Surrogate-model predictions for possibly hypothetical materials (not calculations)

crystal, symmetry, theory, hole density of states mass [m_e]
thallium lanthanum molybdenum oxide TlLaMo2O8, #126, ML-r²SCAN, 5
Li15Mn4Cu5S12O4, P213, ML-r²SCAN, 7
copper hafnium bromide Cu2HfBr6, #8, ML-r2SCAN+rVV10, 5
RbSbSnCl6, #149, ML-r2SCAN+rVV10, 12
calcium indium vanadium fluoride CaInVF6, #156, ML-r2SCAN+U, 5
NaLi3Si4O10, #35, ML-r2SCAN+rVV10, 11
K2Co2(P2S7)F2, #60, ML-r2SCAN+U, 8
C17H16HgO2Se2, #4, ML-r2SCAN+rVV10, 6